Neural-network predictions for known or invented materials.

Calculations on P-6m2 WN(0001) on I41/amd ZrSiO4(110), fit 2 with ML-r2SCAN+rVV10 with HSE06 band edges (remark: this method failed a lab check) yield a barrier height ΦBn of 1.77 eV.